Estimated by a model fitted to DFT

[ML-HSE06] zinc-blende ZnS, vacancy of Zn next to interstitial Mn: binding energy with pair and constituents neutral = 4.89 eV